formula; space group; system; functional; ionization potential (IP) [eV]
rubidium silver iodide (RbAgI2); Cmc2_1, No. 36; (2 2 1) face; ML-r2SCAN; 5.4
Y2SeS2 (10-13); P-3m1, No. 164; -; ML-r2SCAN; 5.9
P4Se5 (0 1 0); Pna2_1, No. 33; -; ML-r²SCAN+rVV10; 5.8
S2I2; Aea2; (010) surface; ML-r²SCAN+rVV10; 5.9
sodium yttrium oxide (1 0 1); Pbcm, No. 57; -; ML-r2SCAN; 4.3
ordered Mg0.8Zn0.2Se (2 1 0); I-4, No. 82; -; ML-r²SCAN+rVV10; 6.4
manganese niobium copper oxide (Mn2Nb10Cu4O33); Pbcn, No. 60; (1 0 0) face; ML-r²SCAN+U+rVV10; 7.0
Sn11Zr7N24; Amm2; (100) surface; ML-r2SCAN; 5.4
AlPON2 (1 1 1); C2/c, No. 15; -; ML-r2SCAN; 6.1
LaRbSiSe3S (0 0 1); P-1, No. 2; -; ML-r2SCAN; 4.3
Li2Ag2SiO4 (0 0 1); P-1, No. 2; -; ML-r2SCAN; 5.1
CsGeIBr2 (1 0 1); P4/mmm, No. 123; -; ML-r²SCAN+rVV10; 5.0
Cs4Te3S3; P21/m; (10-1) surface; ML-r²SCAN+rVV10; 3.8
Li2GeTe3 (1 0 0); Cmc2_1, No. 36; -; ML-r2SCAN; 5.4
radium silver tin telluride (RaAg2SnTe4); I222, No. 23; (0 1 0) face; ML-r²SCAN+rVV10; 5.1
CsH3F4 (11-20); R-3c, No. 167; -; ML-r2SCAN; 8.8